* Zn(SbF<sub>4</sub>)F (space group P4/n): ML-r²SCAN and HSE06 reflectance below the gap 0.0549
* Y<sub>3</sub>InSe<sub>6</sub> (space group Cmc2<sub>1</sub>): ML-r²SCAN and r²SCAN+rVV10 reflectance below the gap 0.208
* MgB<sub>2</sub>C<sub>2</sub> (space group Cmce): ML-DFT-HSE06 reflectance below the gap 0.226
* InAlRhF<sub>6</sub> (space group P312): ML-r²SCAN+U and HSE06 reflectance below the gap 0.0534
* Cs<sub>2</sub>La<sub>2</sub>B<sub>2</sub>P<sub>4</sub>O<sub>16</sub>(OH)<sub>2</sub> (space group P-1): ML-DFT-HSE06 reflectance below the gap 0.0564
* Ba4BeSbAsP16 (space group Ama2): ML-r²SCAN and r²SCAN+rVV10 reflectance below the gap 0.228
* BaCr<sub>2</sub>TiO<sub>6</sub> (space group R3): ML-r²SCAN+U and HSE06 reflectance below the gap 0.140
* PtInF<sub>6</sub> (space group P-1): ML-r²SCAN and HSE06 reflectance below the gap 0.0566
* BiUKO6 (space group P21/m): ML-r²SCAN and HSE06 reflectance below the gap 0.108
* U<sub>3</sub>P<sub>3</sub>HI<sub>2</sub> (space group Cm): ML-r²SCAN+U and PBEsol+U reflectance below the gap 0.309
* BaNa<sub>2</sub>SnTeS<sub>3</sub> (space group P1): ML-DFT-HSE06 reflectance below the gap 0.133
* Na2NiIn2O5 (space group R3m): ML-DFT-HSE06 reflectance below the gap 0.095
* K<sub>2</sub>Sn<sub>4</sub>O<sub>9</sub> (space group P6<sub>3</sub>/m): ML-DFT-r2SCAN reflectance below the gap 0.084
* Sr<sub>3</sub>AsO<sub>4</sub> (space group P-43m): ML-DFT-HSE06 reflectance below the gap 0.101
* HgAl<sub>2</sub>S<sub>4</sub> (space group Fddd): ML-DFT-r2SCAN reflectance below the gap 0.156
* YbMn2Be12Cu4O21 (space group P63/mmc): ML-r²SCAN+U and HSE06 reflectance below the gap 0.105
* Ba<sub>3</sub>BN<sub>3</sub> (space group P4/mmm): ML-DFT-HSE06 reflectance below the gap 0.154
* Ca2MoO5 (space group C2): ML-DFT-r2SCAN reflectance below the gap 0.090
* MnZnFe<sub>2</sub>Sn<sub>4</sub>O<sub>12</sub> (space group P2<sub>1</sub>/c): ML-DFT-HSE06 reflectance below the gap 0.126
* Sr<sub>2</sub>BiNbO<sub>6</sub> (space group Imm2): ML-DFT-HSE06 reflectance below the gap 0.124
* Ba3MgNi5As6O25 (space group P1): ML-DFT-HSE06 reflectance below the gap 0.086
* GaAs2O6 (space group P63): ML-DFT-HSE06 reflectance below the gap 0.075
* Ga<sub>9</sub>HgSb<sub>7</sub>Se<sub>10</sub> (space group F-43m): ML-r²SCAN and r²SCAN+rVV10 reflectance below the gap 0.286
* Na2CN2 (space group C2/m): ML-DFT-HSE06 reflectance below the gap 0.0564
* BiB<sub>2</sub>O<sub>4</sub>(OH) (space group P3<sub>1</sub>): ML-DFT-r2SCAN reflectance below the gap 0.108
* Rb<sub>3</sub>HoP<sub>2</sub>S<sub>8</sub> (space group Pm): ML-DFT-HSE06 reflectance below the gap 0.106
* BaAl<sub>4</sub>Sb<sub>2</sub>O<sub>12</sub> (space group I4/m): ML-r²SCAN+U and HSE06 reflectance below the gap 0.082
* Lu<sub>2</sub>Te<sub>4</sub>S<sub>15</sub> (space group P2<sub>1</sub>/c): ML-DFT-HSE06 reflectance below the gap 0.199
* Al<sub>2</sub>V<sub>4</sub>O<sub>13</sub> (space group C2/m): ML-DFT-HSE06 reflectance below the gap 0.134
* Sr7TaSi2N9 (space group P21/m): ML-DFT-HSE06 reflectance below the gap 0.141
* Sr<sub>3</sub>ZrO<sub>5</sub> (space group P2<sub>1</sub>): ML-DFT-HSE06 reflectance below the gap 0.091
* Cs2SnSe2 (space group Ibam): ML-r²SCAN+rVV10 and HSE06 reflectance below the gap 0.129